compound & space group & case & method & remark & result \\
\hline
Hf5Sc12Si9N4 & P63/mcm & - & ML-r2SCAN & without LO-TO splitting & highest-frequency Γ mode without LO–TO splitting 594 cm^-1 \\
Cu24VTi4Mo3Se32 & I-42m & - & ML-r2SCAN & - & bulk modulus K 38.6 GPa \\
LiSr2TcO6 & P21/c & O self-interstitial, growth conditions most conducive to defect formation & ML-r2SCAN with HSE06 band edges & further charges may be stable & E_form (EF at midgap) 2.03 eV \\
Zn5Bi3 & P4/n & - & ML-PBEsol & - & bulk modulus K 46.2 GPa \\
SrGaAlGeO6 & P21/c & - & ML-r2SCAN & - & bulk modulus K 98 GPa \\
TaSb3O7 & C2221 & - & ML-r2SCAN & - & static k value 47.3 \\
Ba2PdCoN2 & Pmmm & - & ML-r2SCAN & - & bulk modulus K 85 GPa \\
crystalline Ru3AuN4/a-ZrO2 gate stack & - & - & ML-r2SCAN & a learned potential made the glass & unrelaxed W_sep 1.69 J/m^2 \\
Cd0.3125Mg0.6875Se/Hg0.6875Zn0.3125S on GaSb(110) & - & - & ML-HSE06 + SOC & this method failed a lab check & conduction-band edge of Hg0.6875Zn0.3125S above that of Cd0.3125Mg0.6875Se -1.40 eV \\
C(100) (Fd-3m) on CaZn2P2(0001) (P-3m1) & - & - & ML-r2SCAN+rVV10 & this method failed a lab check & ideal work of separation 2.31 J/m^2 \\
DyCdGa & P-62m & - & ML-r2SCAN, quasi-harmonic to first order & - & mean linear thermal expansion coefficient at 300 K from r2SCAN 14.1 ppm/K \\
EuY2O4 & Pbcn & (1 0 0) facet & ML-r2SCAN & - & E_vac − E_VBM 1.89 eV \\